Estimates, from a fitted model

# room-temperature ML-estimated volume resistivity for CaTa2
value = '135 μΩ cm'